Machine-learning estimates, not calculations

ML-predicted r2SCAN+rVV10 predicts that a film of TiB(101) (Pnma) on YPO₄(110) (I4₁/amd) (remark: this method failed a lab check: work of separation) has a work of separation (WoS) of 1.59 J/m^2.